{"compound": "orthorhombic GaN₆P₃", "space_group": "P2₁2₁2₁", "method": "ML-r²SCAN", "α_V/3 at 300 K [ppm/°C]": 2.4}
{"compound": "Ti3Pt on AlGaSb2(001)", "method": "ML-r²SCAN", "interface energy E_int [J/m^2]": 0.47}
{"compound": "monoclinic BeCdP₈Zn₂", "space_group": "C2", "method": "ML-r2SCAN+rVV10", "conduction-band effective mass [mₑ]": 0.56}
{"compound": "Fm-3m Co2MnSn(100) on P4/nmm SnO(001)", "method": "ML-r2SCAN+rVV10 with HSE06 band edges", "remark": "this method failed a lab check", "electron barrier height [eV]": -0.06}
{"compound": "tetragonal AlCo₂Nb₂Sb", "space_group": "I4̄2d", "system": "temperature: 300", "method": "ML-r²SCAN", "average lattice thermal conductivity κ_L at 300 K without isotope scattering (Boltzmann transport equation, r2SCAN) [W/m·K]": 19.3}
{"compound": "Li₃NbO₄(110) with a MgAl₂Se₄(0001) overlayer", "method": "ML-r2SCAN+rVV10", "remark": "this method failed a lab check", "W_sep [J/m^2]": 0.27}
{"compound": "tetragonal SeTe(112) slab", "space_group": "I4/mmm", "method": "ML-r2SCAN+rVV10", "E_vac − E_F [eV]": 4.85}
{"compound": "AgNbO₃/YScO₃ heterostructure, (001) orientation, at the in-plane lattice constant of NdScO₃", "method": "an ML model of a dielectric-dependent hybrid+SOC", "remark": "this method failed a lab check", "conduction band offset E_c(YScO₃) − E_c(AgNbO₃) [eV]": 3.45}
{"compound": "orthorhombic Cu₃PS₂Se₂", "space_group": "Pmn2₁", "method": "ML-r²SCAN", "ε_elec from r2SCAN": 10.2}
{"compound": "amorphous Nb54Si46 oxide", "method": "ML-r2SCAN+rVV10", "remark": "a learned potential made the glass", "energy of formation from the elements [eV/atom]": -2.89}
{"compound": "Fe(110) coating on rock salt-type LiF(110)", "method": "ML-r2SCAN+rVV10 with HSE06 band edges", "electron barrier height [eV]": 5.52}
{"compound": "orthorhombic CrPdRh₂", "space_group": "Pmmn", "method": "ML-r²SCAN", "estimated band gap [eV]": 0.00}
{"compound": "cubic Cu", "space_group": "Fm3̄m", "system": "dilute Ir impurity", "method": "ML-r²SCAN", "heat of solution with respect to the pure elemental solute [eV]": 0.34}
{"compound": "InGaAs₂(110)/YRh₅ interface", "method": "ML-r²SCAN", "interface energy E_int [J/m^2]": -0.69}
{"compound": "monoclinic CuHg₂Si₂", "space_group": "C2/m", "method": "ML-r²SCAN", "estimated band gap [eV]": 0.00}
{"compound": "WN(101̄0) contact on CaGa₂As₂(101̄4)", "method": "ML-r2SCAN+rVV10 with HSE06 band edges", "remark": "this method failed a lab check", "electron barrier height [eV]": 0.98}
{"compound": "triclinic La₄O₁₂Zr₃", "space_group": "P1", "method": "ML-r2SCAN and HSE06", "ε(0)": 27.3}
{"compound": "Ta(100) contact on BaZrO₃(100)", "method": "ML-r2SCAN+rVV10 with HSE06 band edges", "remark": "this method failed a lab check", "electron barrier height [eV]": 0.85}
{"compound": "MgFe4Sn6", "space_group": "I-42m", "system": "Sn and Mg on each other's sites, charge: 0", "method": "ML-r²SCAN", "close anti-site pair energy [eV]": 0.63}
{"compound": "Bi(0001) coating on orthorhombic perovskite-type YAlO₃(100)", "method": "ML-r2SCAN+rVV10 with HSE06 band edges", "electron barrier height [eV]": 3.62}
{"compound": "Pm-3m PrHg(110) on P42/nmc ZrO2(101)", "method": "ML-r2SCAN+rVV10", "remark": "this method failed a lab check", "W_sep [J/m^2]": 1.44}
{"compound": "hexagonal Zr", "space_group": "P6₃/mmc", "system": "dilute V impurity", "method": "ML-r²SCAN", "heat of solution with respect to the pure elemental solute [eV]": 0.63}
{"compound": "orthorhombic SbScTe₃", "space_group": "Pnma", "method": "ML-r²SCAN", "estimated band gap [eV]": 0.99}
{"compound": "orthorhombic Ag₅CsS₃(001) slab", "space_group": "Pmma", "system": "from the bulk band edges", "method": "ML-HSE06", "E_vac − E_VBM [eV]": 3.08}